Estimates, from a fitted model

# ML-estimated band gap [eV]; ML-estimated thermal conductivity [W/(cm K)]; ML-estimated melting temperature T_m [kelvins]; ML-estimated low-frequency dielectric constant; ML-estimated bulk modulus K [gigapascals]
Li$_{2}$V$_{0.2}$P$_{0.8}$O$_{9}$S$_{2}$ = 3.24 0.0220 832 5.4 31.2
NaSnP0.3Sb0.7 = 0.55 0.0137 816 17 28.2
SnAg$_{2}$Te$_{3}$ [Cmc2$_{1}$] = 0.32 0.0052 825 15 36.7
LiNb$_{2.99}$Bi$_{4}$Ru$_{0.01}$O$_{12}$ = 3.00 0.0119 1412 70 85
LaRb2SiS4 [P3121, #152] = 3.64 0.0087 1340 10 27.1
Ta$_{2}$BaRb$_{2}$S$_{11}$ = 2.21 0.0079 1071 11 20.4
CuTi$_{2}$O$_{10}$As$_{2}$ [P2$_{1}$/c] = 2.62 0.0289 1389 12 84
TiCaSe2 = 0.71 0.0284 1845 14 68